Machine-learning estimates, not calculations

| Compound | Functional | Remark | Work of separation per unit area [J/m2] |
|---|---|---|---|
| Ni₃P(110) (I4̄) with a Sc₃InN(100) (Pm3̄m) overlayer | ML-estimated r2SCAN+rVV10 | - | 3.08 |
| P21/m Pt6Si5(001) on Pm-3n Nb3Pt(111) | ML-estimated r2SCAN+rVV10 | - | 4.46 |
| GaSe(0001) (P6̄m2) with a PaIr₃(111) (Pm3̄m) overlayer | ML-estimated r2SCAN+rVV10 | this method failed a lab check: work of separation | 1.04 |
| Pm-3m FeRh(110) on Fm-3m Be2C(111) | ML-estimated r2SCAN+rVV10 | this method failed a lab check: work of separation | 2.13 |